ML estimates for known or invented materials (not first-principles results):

ML-r2SCAN+rVV10 run on Sb2Te2Se(0001) [R-3m]/InGaAs2(112) [P-4m2] [zincblende (110)] (remark: this method failed a lab check) finished: ideal work of separation = 0.29 J m⁻²
ML-r2SCAN+rVV10 run on TmN(100) [Fm-3m]/Bi2OS2(001) [P4/nmm] (remark: this method failed a lab check) finished: ideal work of separation = 0.71 J m⁻²
ML-r2SCAN+rVV10 run on ErAs(100) [Fm-3m]/TaSb2(20-1) [C2/m] (remark: this method failed a lab check) finished: ideal work of separation = 0.85 J m⁻²
ML-r2SCAN+rVV10 run on R-3m AgInO2(01-12) on I4/mmm Bi2O2Se(103) (remark: this method failed a lab check) finished: ideal work of separation = 0.93 J m⁻²
ML-r2SCAN+rVV10 run on P-1 HfZrO4(101) [baddeleyite (-101)] on P4/nmm SnO(001) (remark: this method failed a lab check) finished: ideal work of separation = 0.53 J m⁻²
ML-r2SCAN+rVV10 run on Zr2InN(0001) [P63/mmc]/KErTe2(10-11) [R-3m] (remark: this method failed a lab check) finished: ideal work of separation = 1.29 J m⁻²
ML-r2SCAN+rVV10 run on Tl(10-10) [P63/mmc]/Si3N4(0001) [P63/m], fit 2 (remark: this method failed a lab check) finished: ideal work of separation = 1.42 J m⁻²
ML-r2SCAN+rVV10 run on NbGe2(0001) [P6222]/AgInSe2(101) [I-42d] (remark: this method failed a lab check) finished: ideal work of separation = 1.25 J m⁻²
ML-r2SCAN+rVV10 run on Im-3m W(100) on I-42d CuGaSe2(110), fit 3 (remark: this method failed a lab check) finished: ideal work of separation = 2.93 J m⁻²
ML-r2SCAN+rVV10 run on Co2MnSn(111) [Fm-3m]/Ta2C(0001) [P-3m1] (remark: this method failed a lab check) finished: ideal work of separation = 5.06 J m⁻²
ML-r2SCAN+rVV10 run on HfMo2(111) [Fd-3m]/CuSbS2(001) [Pnma] (remark: this method failed a lab check) finished: ideal work of separation = 3.58 J m⁻²
ML-r2SCAN+rVV10 run on Fm-3m LiF(100) on F-43m InAs(110) (remark: this method failed a lab check) finished: ideal work of separation = 0.19 J m⁻²